Machine-learning estimates, not calculations

We ran ML-r2SCAN+rVV10 on Ir (111) on a B-terminated aluminium diboride-structured YB$_{2}$ (0001) substrate (remark: this method has passed no lab check, and failed one on pairs that react) and found that its work of separation is 5.5 J/m². When Pnma Ni2Si(001) on Fm-3m Cu(100) is calculated with ML-r2SCAN+rVV10, the work of separation is 3.6 J/m². We ran ML-r2SCAN+rVV10 on rhombohedral CdCN$_{2}$ (01$\bar{1}$2) with a TiSi$_{2}$ (010) (Cmcm) overlayer (remark: this method failed a lab check: work of separation) and found that its work of separation is 1.7 J/m². We ran ML-r2SCAN+rVV10 on tetragonal Cs$_{2}$HgO$_{2}$ (001) with a cubic SrTiO$_{3}$ (100) overlayer and found that its work of separation is 0.4 J/m². We ran ML-r2SCAN+rVV10 on I4/mcm CoSn2(100) on P63mc GaN(10-10) (remark: this method failed a lab check: work of separation) and found that its work of separation is 1.2 J/m². We ran ML-r2SCAN+rVV10 on orthorhombic CaZrO$_{3}$ (001) with a rhombohedral NaErS$_{2}$ (10$\bar{1}$4) overlayer and found that its work of separation is 0.9 J/m². When cubic LuPd (100) with a η′-Cu$_{6}$Sn$_{5}$ (100) overlayer is calculated with ML-r2SCAN+rVV10, the work of separation is 2.7 J/m². When Fm-3m Au(110) on P63/mmc NiAs(10-11) is calculated with ML-r2SCAN+rVV10, the work of separation is 2.1 J/m². When tetragonal Ba$_{3}$In$_{2}$O$_{6}$ (001) with an orthorhombic Ba$_{3}$P$_{4}$ (100) overlayer is calculated with ML-r2SCAN+rVV10, the work of separation is 0.7 J/m². When rhombohedral IrF$_{3}$ (10$\bar{1}$1) with a cubic HfN (100) overlayer is calculated with ML-r2SCAN+rVV10 (remark: this method failed a lab check: work of separation), the work of separation is 4 J/m². We ran ML-r2SCAN+rVV10 on C-type Pr$_{2}$O$_{3}$ (110) with a tetragonal Ga$_{2}$AsP (100) [zincblende (110)] overlayer and found that its work of separation is 1.5 J/m². When cubic Ba$_{3}$SnO (110) with a tetragonal Pt$_{3}$Ge (112) overlayer is calculated with ML-r2SCAN+rVV10, the work of separation is 2.5 J/m². When C15 MgCu$_{2}$ (100) with a bcc Na (100) overlayer is calculated with ML-r2SCAN+rVV10, the work of separation is 1.2 J/m². We ran ML-r2SCAN+rVV10 on trigonal Ta$_{2}$C (01$\bar{1}$1) with an orthorhombic NiSi (001) overlayer and found that its work of separation is 3.7 J/m². We ran ML-r2SCAN+rVV10 on Pm-3m LaZn(100) on I-42m Cu2CdGeTe4(001) (remark: this method failed a lab check: work of separation) and found that its work of separation is 2.1 J/m². We ran ML-r2SCAN+rVV10 on cubic Si (111) with a cubic YP (100) overlayer (remark: this method failed a lab check: work of separation) and found that its work of separation is 1.4 J/m². When hexagonal VP (10$\bar{1}$0) with a cubic FeNi$_{3}$ (100) overlayer is calculated with ML-r2SCAN+rVV10, the work of separation is 3.7 J/m². We ran ML-r2SCAN+rVV10 on Pm-3m SrTiO3(110) on Pnma YF3(010) and found that its work of separation is 1.3 J/m². When tetragonal GeO$_{2}$ (100) with a tetragonal Ba$_{2}$TiSi$_{2}$O$_{8}$ (100) overlayer is calculated with ML-r2SCAN+rVV10, the work of separation is 0.9 J/m². We ran ML-r2SCAN+rVV10 on P63/mmc AuSn(10-11) on P6/mmm YSi2(10-10) and found that its work of separation is 1.8 J/m². When tetragonal V$_{8}$N (110) with a rhombohedral Ni$_{3}$Se$_{2}$ (01$\bar{1}$2) overlayer is calculated with ML-r2SCAN+rVV10, the work of separation is 4 J/m². We ran ML-r2SCAN+rVV10 on tetragonal CuInSe$_{2}$ (103) with a hexagonal Hf (10$\bar{1}$1) overlayer (remark: this method failed a lab check: work of separation) and found that its work of separation is 2.7 J/m². We ran ML-r2SCAN+rVV10 on hexagonal SrCuAs (0001) with a cubic AlP (111)B overlayer and found that its work of separation is 1.1 J/m². When bcc V (100) with a tetragonal Hf$_{2}$Ge (211) overlayer is calculated with ML-r2SCAN+rVV10, the work of separation is 3.8 J/m².